formula	method	remark	formation energy [eV/atom]
amorphous S59K26H15 oxide	ML-r2SCAN+rVV10	a learned potential made the glass	-1.96